ML-r²SCAN predicts that orthorhombic TiPd6Au5 (Cmmm, no. 65) has an ε2^inter(5 eV) of 4.91.